Machine-learning estimates for possibly hypothetical materials (not calculations).

[ML-DFT-r2SCAN] Pd3Si (palladium silicide) (I4/mcm): mean linear CTE at room temperature = 12.6 ppm/°C
[ML-r²SCAN+rVV10, quasi-harmonic to first order] As (R-3m): α_V/3 at room temperature (r2SCAN) = 12.7 ppm/°C
[ML-r²SCAN, quasi-harmonic to first order] Y3AgAu5 (Cmcm): α_V/3 at room temperature (r2SCAN) = 14.6 ppm/°C
[ML-r²SCAN, quasi-harmonic to first order] Mg2ZnGa3 (Cm): α_V/3 at room temperature (r2SCAN) = 20.2 ppm/°C